{"formula": "GaSb (001) contacted by YC2", "xc": "ML-r2SCAN with HSE06 band edges", "remark": "this method failed a lab check", "barrier height ΦBn [eV]": 0.2}
{"formula": "ScGa on Ge(111)", "xc": "ML-r2SCAN with HSE06 band edges", "remark": "this method failed a lab check", "barrier height ΦBn [eV]": 0.4}
{"formula": "AlN (10-10) contacted by Rh", "xc": "ML-r2SCAN with HSE06 band edges", "remark": "this method failed a lab check", "barrier height ΦBn [eV]": 3.3}
{"formula": "Cd2SeTe (001) contacted by Be5Au", "xc": "ML-r2SCAN with HSE06 band edges", "remark": "this method failed a lab check", "barrier height ΦBn [eV]": -0.1}
{"formula": "AuSb2 on Si(110)", "xc": "ML-r2SCAN with HSE06 band edges", "remark": "this method failed a lab check", "barrier height ΦBn [eV]": 0.7}
{"formula": "O-terminated diamond (111) contacted by VSi2", "xc": "ML-r2SCAN with HSE06 band edges", "remark": "this method failed a lab check", "barrier height ΦBn [eV]": 2.8}
{"formula": "4H-SiC (0001) contacted by AuZn", "xc": "ML-r2SCAN with HSE06 band edges", "remark": "this method failed a lab check", "barrier height ΦBn [eV]": 1.6}
{"formula": "N-terminated diamond (110) contacted by Ni2Si", "xc": "ML-r2SCAN with HSE06 band edges", "remark": "this method failed a lab check", "barrier height ΦBn [eV]": 2.5}
{"formula": "AlP (001) contacted by YSn3", "xc": "ML-r2SCAN with HSE06 band edges", "remark": "this method failed a lab check", "barrier height ΦBn [eV]": 0.4}
{"formula": "ZnO (0001) contacted by Ta3B4", "xc": "ML-r2SCAN with HSE06 band edges", "remark": "this method failed a lab check", "barrier height ΦBn [eV]": -0.6}
{"formula": "CdS (0001) contacted by Ta2B", "xc": "ML-r2SCAN with HSE06 band edges", "remark": "this method failed a lab check", "barrier height ΦBn [eV]": -0.2}
{"formula": "ZnO (0001) contacted by Y", "xc": "ML-r2SCAN with HSE06 band edges", "remark": "this method failed a lab check", "barrier height ΦBn [eV]": 0.1}